Approximate values from a learned model for known or invented materials (not calculations).

ML-r2SCAN+rVV10 predicts that P-3m1 Ge2Sb2Te5(0001) on P-4m2 CdZnTe2(100) [zincblende (110)] (remark: this method failed a lab check) has a work of separation of 0.2 J m⁻².